Estimated by a model fitted to DFT

When Cu<sub>15</sub>Si<sub>4</sub>(110) deposited on LuPd(110) is calculated with ML-predicted r²SCAN+rVV10, the separation work is 3.17 J m-2.

When P4/mmm MnGa(001) on P63/mmc Tc(10-10) is calculated with ML-predicted r²SCAN+rVV10, the separation work is 4.58 J m-2.

We ran ML-predicted r²SCAN+rVV10 on HfW<sub>2</sub>(110) deposited on neodymium aluminate (10-14) (remark: this method failed a lab check: work of separation) and found that its separation work is 2.68 J m-2.

We ran ML-predicted r²SCAN+rVV10 on rhodium(001) on lanthanum phosphate (001) (monazite type) (remark: this method failed a lab check: a work of adhesion's change between two substrates) and found that its ideal work of separation (W<sub>sep</sub>) is 1.02 J m-2.

When platinum monogermanide (001) deposited on lanthanum fluorosulfide (001) is calculated with ML-predicted r²SCAN+rVV10 (remark: this method failed a lab check: work of separation), the separation work is 0.78 J m-2.

When Cu<sub>3</sub>Au(100) deposited on Ta<sub>3</sub>AlC<sub>2</sub>(0001) is calculated with ML-predicted r²SCAN+rVV10, the separation work is 4.61 J m-2.

When molybdenum mononitride (10-10) deposited on Zr<sub>3</sub>Al<sub>3</sub>C<sub>5</sub>(0001) is calculated with ML-predicted r²SCAN+rVV10, the separation work is 2.98 J m-2.

We ran ML-predicted r²SCAN+rVV10 on P63/mcm Zr5Al3C(0001) on P-3m1 PdTe2(0001) and found that its separation work is 2.54 J m-2.

When ThIr<sub>5</sub>(0001) deposited on AlGaN<sub>2</sub>(010) [wurtzite (10-10)] is calculated with ML-predicted r²SCAN+rVV10 (remark: this method failed a lab check: work of separation), the separation work is 3.19 J m-2.

We ran ML-predicted r²SCAN+rVV10 on Fm-3m Al(110) on Fm-3m BaO(100) (remark: this method failed a lab check: work of separation) and found that its separation work is 0.81 J m-2.

When SrMg(110) deposited on diniobium carbide (100) is calculated with ML-predicted r²SCAN+rVV10, the separation work is 2.2 J m-2.

We ran ML-predicted r²SCAN+rVV10 on tantalum dioxide (100) deposited on pentaniobium trisilicide (101) and found that its separation work is 2.38 J m-2.

When TiGa<sub>3</sub>(101) deposited on strontium oxide (100) is calculated with ML-predicted r²SCAN+rVV10 (remark: this method failed a lab check: work of separation), the separation work is 0.77 J m-2.

When ScAuSn(110) deposited on Cu<sub>2</sub>CdGeTe<sub>4</sub>(001) is calculated with ML-predicted r²SCAN+rVV10, the separation work is 1.33 J m-2.

When P63/mmc NbSe2(0001) on Fd-3m PrMg2(111) is calculated with ML-predicted r²SCAN+rVV10, the separation work is 2.2 J m-2.

We ran ML-predicted r²SCAN+rVV10 on HfSiS(001) deposited on germanium monosulfide (100) (remark: this method failed a lab check: work of separation) and found that its separation work is 0.33 J m-2.